Estimates, from a fitted model

Columns: ML-estimated bulk modulus [gigapascals]; ML-estimated melting point [K]; ML-estimated formation enthalpy [eV per atom]; ML-estimated thermal conductivity [W m⁻¹ K⁻¹]
N3O2, 8.4 230 0.28 3.12
GePbPr, 61 1300 -0.68 9.7
F4MgNi, 102 1500 -3.02 6.0
Ge3Pb2, 55 650 0.12 3.81
BaCa3Co4O12, 118 1400 -2.04 2.37
Ba1.22Co1.78O4, 85 1700 -2.01 3.37
C2Si2Tm, 148 2300 -0.49 25.6
As4Ba3In2O16, 65 1500 -2.18 2.14
Ti3Re, 153 2000 -0.22 17.3
Nb2O9Pb3Zn, 109 1400 -2.10 1.23
Ge3NiSr, 77 1200 -0.48 28.6
In14Rb3Tl20, 29.5 500 -0.06 14.0
Be3P2, 98 2000 -0.49 19.6
As2LuO8Rb3, 49.9 1500 -2.32 1.80
B2BiC2 (P4/mbm, no. 127), 89 1500 0.15 30.2
In3Nb3O11, 191 1900 -2.51 3.77